Predictions of a model fitted to DFT for real and hypothetical materials

ML-r2SCAN+rVV10 with HSE06 band edges predicts that 1L bismuth oxyiodide supported on 1T-TaSe2 (remark: this method failed a lab check) has an electron Schottky barrier of 0.20 eV. ML-r2SCAN+rVV10 gives 1L WSi2N4 supported on tungsten disilicide (110) an unrelaxed work of adhesion of 0.38 J m-2. ML-r2SCAN+rVV10 gives BErMn3 (111) (space group Pm-3m, #221) a workfunction of 3.94 eV. ML-r²SCAN gives Rb2Co3Te4 (space group P6222) a direction-averaged phonon thermal conductivity of the isotopically pure crystal at room temperature from the Boltzmann transport equation with r2SCAN of 0.72 W m⁻¹ K⁻¹. ML-r2SCAN+rVV10 predicts that the zirconia (210) (polar orthorhombic hafnia structure)–tin (100) interface (remark: this method failed a lab check) has a separation work of 0.71 J m-2. ML-HSE predicts that BaHgO6PbZr (space group C2/c, #15) has an estimated bandgap of 2.75 eV. ML-r²SCAN gives Sc6MgTe2 (space group R3m) a plasma frequency ω_p of 1.50 eV. ML-r2SCAN+D4 predicts that AsRh2Se4 (space group C2/m, #12) has an E_form of -0.35 eV/atom. ML-GGA-PBEsol predicts that Co2OSc4 (space group Fd-3m, #227) has an electron-phonon resistivity at 300 K of 169 μΩ·cm. ML-r2SCAN+rVV10 with HSE06 band edges predicts that copper cadmium germanium selenide (001) [I-42m] covered by copper dialuminide (211) [I4/mcm] (remark: this method failed a lab check) has an electron Schottky barrier of 0.02 eV. ML-r²SCAN predicts that Ir3OSc4 (001) (space group C2/m, #12) has a surface formation energy of 1.46 J m-2. ML-r2SCAN+rVV10 with HSE06 band edges predicts that the strontium orthotitanate (001) (K2NiF4 structure)–gold (111) interface has an electron Schottky barrier of 2.09 eV. ML-r2SCAN with HSE06 band edges gives S on the Al site in AgAlS2 (space group P-4m2, #115) (remark: further charges may be stable) a (-1/0) charge transition level above the VBM of 0.99 eV. ML-r2SCAN+rVV10 predicts that C13H10BF2Zr3 (space group Cc, #9) has an effective mass of electrons of 4.8 m₀. ML-r²SCAN gives the neutral O vacancy in O13P2W3 (space group P-1, #2) (O-rich) a defect formation enthalpy ΔH_f of 4.28 eV. ML-r²SCAN gives Li2CdTiO4 (space group Pmn21) (at 300 K) a phonon thermal conductivity of the isotopically pure crystal of 6.9 W m⁻¹ K⁻¹. ML-HSE gives amorphous Si73Y27 oxide (remark: a learned potential made the glass) an estimated E_g including tail states of 5.87 eV. ML-r²SCAN predicts that Rh at infinite dilution in W has a solution energy E_sol (elemental solute reference) of 0.97 eV. ML-r2SCAN+rVV10 predicts that Ir4KSb12 (space group Im-3, #204) has an E_form of -0.36 eV/atom. ML-HSE06 on a learned potential's paths gives Cu migration by the vacancy mechanism in Cu2CdFeS4 (space group I-42m) (charge: 1, path: the easiest) a migration energy barrier of 0.83 eV. ML-HSE predicts that a C substitutional on O in CuMgO4V (space group Cmcm, #63) (remark: further charges may be stable) has a (-1/0) charge transition level above the VBM of 1.20 eV. ML-r²SCAN predicts that Ag3LaS4Sb2Sm2 (space group P4/m, #83) has an electron-phonon resistivity at 300 K of 36.0 μΩ·cm. ML-r2SCAN with HSE06's shift predicts that amorphous germanium-tellurium-selenium (9 at.% Ge, 44 at.% Te and 47 at.% Se) (remark: a learned potential made the glass; this method failed a lab check) has an estimated Tauc gap energy E_T of 0.84 eV. ML-r²SCAN gives Na2Zn2Si2O7 (space group Ama2) an ε(0) of 6.7.